ZnSe0.5625S0.4375/Ga0.1875In0.8125P heterostructure grown on GaAs(110) by ML-HSE06 + spin-orbit coupling (remark: this method failed a lab check) => valence band offset of the first layer with respect to the second layer -0.78 eV